ReRh3Be16Cu4 (P-43m, #215)
functional: ML-r2SCAN meta-GGA
r2SCAN plasma frequency: 3.1 eV

amorphous Si16.3Al12.4Sr10.1O61.2
functional: an ML model of a learned potential
volumetric mass density: 3.1 g/cm^3

Tl2InCu2BS7 (P-1, #2), temperature: 300
functional: ML-r2SCAN meta-GGA
directionally averaged lattice thermal conductivity κl at 300 K for a monoisotopic composition (Peierls–Boltzmann equation, r2SCAN): 0.5 W/m-K

TiWPt6 (P-6m2, #187)
functional: ML-r2SCAN meta-GGA
estimated electronic band gap: 0.0 eV